## O4 P1 V1 (space group No. 2)
ML-DFT-r2SCAN results
electron effective mass: 11.8 electron masses

## Mg2AlZn2Pd2Au (space group P4/mmm)
ML-DFT-HSE06 results
predicted band gap: 0.00 eV

## Ag3 K1 O2 (space group No. 72)
ML-DFT-HSE06 results
electronic permittivity: 4.68

## Ca1 O6 Ta2 (space group No. 60), tantalum-on-calcium antisite defect
ML-DFT-HSE06 results
remark: further charges may be stable
transition level above valence band (0/-1): 5.17 eV

## Ag1 Al1 Ge1 Se4 Te1 (space group No. 2)
ML-DFT-r2SCAN results
bulk modulus: 16.2 GPa

## Bi1 In1 O3(001) (space group No. 62), from the bulk band edges
ML-DFT-r2SCAN results
ionization energy: 5.63 eV

## P63/mmc Cr2AlC(0001) on R-3m Al4C3(0001)
ML-r²SCAN+rVV10 with HSE06 band edges results
remark: this method failed a lab check
electron barrier: 0.51 eV

## Sr2MgWO6 (space group Pnma), at 300 K
ML-DFT-r2SCAN results
isotopically pure lattice thermal conductivity: 2.93 W/(m K)

## W0.82Al0.14Si0.04 glass
ML-DFT-r2SCAN results
remark: a learned potential made the glass
density: 16.13 g/cm³

## Ge7Si9 (space group P1)
ML-r²SCAN, averaged at 300 K, over all directions results
mean hole mass: 0.286 mₑ

## Mg3Pt on amorphous Al2O3 with 4.5 O/nm² between them
ML-DFT-r2SCAN results
remark: a learned potential made the glass; this method failed a lab check
effective work function: 3.66 eV

## K1 Sb1 Te2 (space group No. 166), K_Te + Te_K antisite pair, charge: 0
ML-r²SCAN+rVV10 results
energy to exchange two nearby atoms: 2.81 eV

## Hf on GaN(10-10)
ML-r²SCAN with HSE06 band edges results
remark: this method failed a lab check
electron barrier: 0.67 eV

## C1 N1 Ti2 (space group No. 129)
ML-DFT-r2SCAN results
mean linear thermal expansion at 300 K: 6.7 ppm/K

## Al0.1875Ga0.8125As0.875P0.125/Cd0.5625Zn0.4375S, (001) orientation, at the in-plane lattice constant of GaAs
ML-HSE06 + SOC results
remark: this method failed a lab check
electron barrier from the first layer into the second: -0.51 eV

## Ba10 Mn3 O25 Pt2 Ti5 (space group No. 167)
ML-DFT-r2SCAN results
hole mass: 11.3 m_e